Estimates, from a fitted model

# ML-estimated average atomic volume [Å³ per atom]
monoclinic CrAg2Cl4 (P2_1/c, No. 14), 22.2
AgBPbS3, 20.5
hexagonal YCoSi (P6_3mc, No. 186), 17.16
CeMgGe, 24.5
P21/c NdLiSeO5, 12.85
N16H8Br8GaS4Se8, 18.84
Fe3Ge2H12S7N4, 13.65
LiSm2MnO6, 11.14
H3PbC3OF7, 11.69
MoH7C7S4N, 13.42
YIn2, 25.2
KSNO2, 17.54
MgSi13, 19.93
P21/m Rb2Nb2P2Se11, 28.5
monoclinic Cr2P3H7C5NO12 (P2_1/c, No. 14), 11.71
Ti4ZrF4O, 12.85
LaInMn, 25.7
Pr3NbS2O4F2, 16.11
CsHf3Te4Br2, 31.6
I4/m Sn5Bi4, 30.2
C2/m SrAgIO, 24.4
monoclinic MnVTe3 (P2_1, No. 4), 24.7
Pnma Cs3NaV4H2O13, 16.83
cubic NiPb3 (Pm-3m, No. 221), 23.9
Fe1.1Co1.9P2O8, 11.54
Ho4Li2Hg2Pd, 23.1
NaAl6Mo2BO17, 11.97
Ba3Ge14Mg20, 22.8
Y2Os0.1Rh0.9Si2, 19.54
Mg5P16Pd10, 16.52
P2Se4NiC14O2F16, 15.80
In5O3Sb3, 22.9